{"formula": "Sb6Ti5Ni", "sg": "Immm", "case": "(011)-oriented surface", "xc": "ML-DFT (r2SCAN)", "surface energy γ [J/m^2]": 0.83}
{"formula": "β-Al0.5In0.25Ga1.25O3/β-AlGa0.75In0.25O3, strained to β-AlGaO3 (−201)", "xc": "an ML model of a dielectric-dependent hybrid + spin-orbit coupling", "remark": "this method failed a lab check", "VBO (β-Al0.5In0.25Ga1.25O3 − β-AlIn0.25Ga0.75O3) [eV]": 0.21}
{"formula": "Cr3Si2Sb3Se6S6", "sg": "Pmn21", "xc": "ML-r2SCAN+rVV10", "remark": "without LO-TO splitting", "highest optical phonon frequency at Γ [cm-1]": 533}
{"formula": "Ga2Al2As2O9", "sg": "Pbam", "case": "substitutional Li on the Ga site", "xc": "ML-hybrid DFT (HSE06)", "remark": "further charges may be stable", "ε(0/-) − Ev [eV]": 1.06}
{"formula": "C34H32CoN6O6", "sg": "P-1", "case": "(001) surface, from the bulk band edges", "xc": "ML-hybrid DFT (HSE06)", "VBM depth below vacuum [eV]": 5.50}
{"formula": "La4CuAl3O12", "sg": "P21/c", "xc": "ML-DFT (r2SCAN)", "high-frequency dielectric constant": 5.60}
{"formula": "NaAg3S2", "sg": "P-1", "xc": "ML-r2SCAN+rVV10", "bulk modulus K [GPa]": 45.3}
{"formula": "YScPt", "sg": "P-62m", "xc": "ML-DFT (r2SCAN)", "estimated band-gap energy [eV]": 0.00}
{"formula": "K2Th4SbO4(AsO4)5", "sg": "C2", "xc": "ML-hybrid DFT (HSE06)", "estimated band-gap energy [eV]": 5.37}
{"formula": "amorphous Ta0.86Si0.14O2.43", "xc": "ML-r2SCAN+rVV10", "remark": "a learned potential made the glass", "formation energy [eV/atom]": -3.01}
{"formula": "cubic LiI(110) on rhombohedral RbTmS2(10-14)", "xc": "ML-r2SCAN+rVV10 with HSE06 band edges", "remark": "4f levels left out", "VBO (LiI − RbTmS2) [eV]": -0.31}
{"formula": "amorphous Si0.72B0.24W0.04O1.92", "xc": "ML-r2SCAN+rVV10", "remark": "a learned potential made the glass", "Young's modulus of elasticity [GPa]": 50.8}
{"formula": "LiSbO2 bilayer", "xc": "ML-r2SCAN+rVV10", "remark": "this method failed a lab check", "work of adhesion [J/m^2]": 0.275}
{"formula": "Zn3O2S", "sg": "Pmc21", "case": "N on O's site", "xc": "ML-hybrid DFT (HSE06)", "remark": "further charges may be stable", "ε(0/-) − Ev [eV]": 1.02}
{"formula": "Sr3P14", "sg": "P21/c", "case": "substitutional O on the P site", "xc": "ML-hybrid DFT (HSE06)", "remark": "further charges may be stable", "ε(0/-) − Ev [eV]": 1.67}
{"formula": "Y2O3", "sg": "C2/m", "case": "Zr on Y's site, in the growth that favours it most", "xc": "ML-r2SCAN with HSE06 band edges", "remark": "further charges may be stable", "defect formation enthalpy with the Fermi energy at midgap [eV]": -1.26}
{"formula": "LuAuAl", "sg": "Pnma", "xc": "ML-DFT (r2SCAN)", "formation energy from the elements [eV/atom]": -0.86}
{"formula": "Sr3FeVReO9", "sg": "P4mm", "case": "(110) surface", "xc": "ML-DFT (r2SCAN)", "surface energy γ [J/m^2]": 1.14}
{"formula": "Ba2HfO4", "sg": "I4/mmm", "case": "substitutional N on the O site, under the most favorable growth conditions for the defect", "xc": "ML-r2SCAN with HSE06 band edges", "remark": "further charges may be stable", "defect formation enthalpy with the Fermi energy at midgap [eV]": 1.21}
{"formula": "Fm-3m CdO(100) on Pm-3m Po(110)", "xc": "ML-r2SCAN+rVV10", "remark": "this method failed a lab check", "interfacial work of separation [J/m^2]": 0.59}
{"formula": "Hf3Fe8Al", "sg": "R3m", "case": "(0001)-oriented surface", "xc": "ML-DFT (r2SCAN)", "work function [eV]": 4.35}
{"formula": "Sr2AuIn3", "sg": "Cmmm", "xc": "ML-r2SCAN+rVV10", "formation energy from the elements [eV/atom]": -0.58}
{"formula": "MgEr/GaN(0001) metal-semiconductor junction", "xc": "ML-r2SCAN with HSE06 band edges", "remark": "this method failed a lab check; 4f levels left out", "Schottky barrier Φn [eV]": 0.70}
{"formula": "amorphous SiO2/HfO2 with a mixed-oxide dipole layer (75% V, 25% Sr)", "xc": "ML-DFT (r2SCAN)", "remark": "a learned potential made the glass; this method failed a lab check; the HfO2 is largely crystalline", "ΔVth [V]": -0.470}